# Machine-learning estimates for real and hypothetical materials

With ML-r²SCAN, we obtain for Cd15Mg16AlPTe31 in Cm, no. 8 a density of 4.67 g/cm³.